A fitted model's guesses for real and hypothetical materials.

When P4/mmm TiAl(101) on P41212 TeO2(110) is calculated with ML-r2SCAN+rVV10 with HSE06 band edges (remark: this method failed a lab check), the n-type Schottky barrier is 1.67 eV. When Fddd Sc2S3(001) covered by P-3m1 Ti2O(0001) is calculated with ML-r2SCAN+rVV10 with HSE06 band edges (remark: this method failed a lab check), the n-type Schottky barrier is 0.11 eV. When P212121 Ag2SiO3(010) covered by Pm-3m LaPd3(111) is calculated with ML-r2SCAN+rVV10 with HSE06 band edges (remark: this method failed a lab check), the n-type Schottky barrier is 0.36 eV. When R-3m GeSb2Te4(0001) covered by Pnma Co2Si(001) is calculated with ML-r2SCAN+rVV10 with HSE06 band edges (remark: this method failed a lab check), the n-type Schottky barrier is 0.07 eV.